Estimates for ideal, clean interfaces

Task: estimate the ML-estimated r2SCAN+rVV10 result for orthorhombic CoB (210) on tetragonal HfSiS (001).
Answer: separation work 1 J/m²

Q: What does ML-estimated r2SCAN+rVV10 give for cubic YZn (111) on face-centered cubic Au (111)?
A: The separation work is 3.3 J/m².

Task: estimate the ML-estimated r2SCAN+rVV10 result for tetragonal YSi2 (103) on NiAs-type RhTe (10-10).
Answer: separation work 1.4 J/m²

Task: estimate the ML-estimated r2SCAN+rVV10 result for body-centered cubic K (111) on trigonal HfS2 (0001) (remark: this method failed a lab check: work of separation).
Answer: separation work 1 J/m²

Task: estimate the ML-estimated r2SCAN+rVV10 result for cubic Laves phase YRh2 (111) on trigonal Pr2O2S (0001) (remark: this method failed a lab check: work of separation).
Answer: separation work 1.6 J/m²

Q: What does ML-estimated r2SCAN+rVV10 give for cubic ErSb (100) on rhombohedral Bi2GeTe4 (0001) (remark: this method failed a lab check: work of separation)?
A: The separation work is 0.4 J/m².

Task: estimate the ML-estimated r2SCAN+rVV10 result for tetragonal BaNb4O6 (001) on cubic ZnSe (110) (remark: this method failed a lab check: work of separation).
Answer: separation work 0.6 J/m²

Task: estimate the ML-estimated r2SCAN+rVV10 result for TiN(001) on Sn-ended CaSnO3(010) (orthorhombic perovskite structure) (remark: this method failed a lab check: a work of adhesion's change between two substrates).
Answer: ideal work of separation (W_sep) 2.2 J/m²